Machine-learning estimates, not calculations

{"compound": "ordered zincblende As2GaIn", "space_group": "P-4m2", "system": "interstitial Pt (Pt_i) diffusion, q=0", "method": "ML-predicted HSE06", "migration barrier [eV]": 0.49}
{"compound": "zinc oxide (ZnO)", "system": "interstitial Ba (Ba_i) diffusion, q=+2", "method": "ML-estimated HSE06", "migration barrier [eV]": 0.69}
{"compound": "CdTe", "space_group": "F-43m", "system": "Ge migration by the vacancy mechanism, zinc-blende, on Cd's site, paired with a vacancy of Cd, charge -2", "method": "ML-predicted HSE06", "migration barrier [eV]": 1.61}
{"compound": "fluorite-type CaF2", "space_group": "Fm-3m", "system": "diffusion of Ca-site Sb via Ca vacancies, q=+1", "method": "ML-r2SCAN", "migration barrier [eV]": 2.36}
{"compound": "rhombohedral AlLaO3", "space_group": "R-3c", "system": "interstitial Ni (Ni_i) diffusion, q=+3", "method": "estimated HSE06", "migration barrier [eV]": 2.47}
{"compound": "zinc selenide (ZnSe)", "system": "interstitial Mo (Mo_i) diffusion, q=+3", "method": "ML-predicted r2SCAN", "migration barrier [eV]": 1.33}
{"compound": "Rh", "system": "diffusion of Rh-site F via Rh vacancies", "method": "ML-estimated r2SCAN", "migration barrier [eV]": 1.16}
{"compound": "Y3Al5O12", "space_group": "Ia-3d", "system": "C migration by the interstitial mechanism, garnet, charge +2", "method": "estimated r2SCAN", "migration barrier [eV]": 1.25}
{"compound": "Nb", "system": "diffusion of Nb-site Fe via Nb vacancies", "method": "ML-r2SCAN", "migration barrier [eV]": 1.11}
{"compound": "tetragonal O2Zr", "space_group": "P4_2/nmc", "system": "interstitial vanadium diffusion, q=+2", "method": "ML-estimated r2SCAN", "migration barrier [eV]": 2.4}
{"compound": "Sc2O3", "space_group": "Ia-3", "system": "Br migration by the interstitial mechanism, bixbyite, charge +3", "method": "surrogate HSE06", "migration barrier [eV]": 2.04}
{"compound": "cuprite Cu2O", "space_group": "Pn-3m", "system": "interstitial Cr (Cr_i) diffusion, q=+2", "method": "surrogate r2SCAN", "migration barrier [eV]": 0.73}
{"compound": "indium phosphide (InP)", "system": "interstitial Pt (Pt_i) diffusion, q=+1", "method": "estimated r2SCAN", "migration barrier [eV]": 0.68}
{"compound": "gallium antimonide (GaSb)", "system": "diffusion of Ga-site Li via Ga vacancies, q=-1", "method": "ML-estimated r2SCAN", "migration barrier [eV]": 1.49}
{"compound": "wurtzite BeO", "space_group": "P6_3mc", "system": "interstitial As (As_i) diffusion, q=+1", "method": "ML-estimated HSE06", "migration barrier [eV]": 1.09}
{"compound": "bixbyite O3Y2", "space_group": "Ia-3", "system": "diffusion of Y-site B via Y vacancies, q=-3", "method": "ML-predicted r2SCAN", "migration barrier [eV]": 2.29}
{"compound": "4H-CSi", "space_group": "P6_3mc", "system": "interstitial Bi (Bi_i) diffusion, q=+3", "method": "ML-r2SCAN", "migration barrier [eV]": 3.22}
{"compound": "gallium arsenide (GaAs)", "system": "diffusion of As-site O via As vacancies, q=0", "method": "surrogate HSE06", "migration barrier [eV]": 2.65}
{"compound": "zircon-type O4SiZr", "space_group": "I4_1/amd", "system": "interstitial Cu (Cu_i) diffusion, q=0", "method": "ML-estimated HSE06", "migration barrier [eV]": 0.14}
{"compound": "rhombohedral LiO3Ta", "space_group": "R3c", "system": "interstitial Ru (Ru_i) diffusion, q=+1", "method": "ML-estimated HSE06", "migration barrier [eV]": 1.59}
{"compound": "Ge", "system": "interstitial Ru (Ru_i) diffusion, q=+1", "method": "ML-estimated HSE06", "migration barrier [eV]": 0.65}
{"compound": "zinc telluride (ZnTe)", "system": "interstitial In (In_i) diffusion, q=+1", "method": "ML-r2SCAN", "migration barrier [eV]": 0.95}
{"compound": "aluminum nitride (AlN)", "system": "diffusion of Al-site Na via Al vacancies, q=-5", "method": "ML-r2SCAN", "migration barrier [eV]": 2.53}
{"compound": "GeO2", "space_group": "P42/mnm", "system": "Br migration by the interstitial mechanism, rutile, charge +1", "method": "ML-predicted HSE06", "migration barrier [eV]": 0.71}
{"compound": "Ga2O3", "space_group": "C2/m", "system": "C migration by the interstitial mechanism, β-phase, charge +2", "method": "surrogate HSE06", "migration barrier [eV]": 1.39}
{"compound": "hexagonal La2O3", "space_group": "P-3m1", "system": "interstitial Pd (Pd_i) diffusion, q=+2", "method": "estimated r2SCAN", "migration barrier [eV]": 1.52}
{"compound": "bulk 2H-Se2W", "space_group": "P6_3/mmc", "system": "interstitial Zr (Zr_i) diffusion, q=+1", "method": "ML-predicted r2SCAN", "migration barrier [eV]": 1.81}
{"compound": "anatase O2Ti", "space_group": "I4_1/amd", "system": "diffusion of O-site As via O vacancies, q=-1", "method": "estimated r2SCAN", "migration barrier [eV]": 2.82}
{"compound": "θ-Al2O3", "space_group": "C2/m", "system": "diffusion of Al-site As via Al vacancies, q=-1", "method": "surrogate HSE06", "migration barrier [eV]": 3.43}
{"compound": "C54 Si2Ti", "space_group": "Fddd", "system": "diffusion of Ti-site Mg via Ti vacancies", "method": "ML-estimated r2SCAN", "migration barrier [eV]": 3.87}
{"compound": "MgO", "space_group": "Fm-3m", "system": "I migration by the interstitial mechanism, rock-salt, charge +1", "method": "estimated HSE06", "migration barrier [eV]": 1.15}
{"compound": "tetragonal O3SrTi", "space_group": "I4/mcm", "system": "interstitial Si (Si_i) diffusion, q=+2", "method": "ML-r2SCAN", "migration barrier [eV]": 1.24}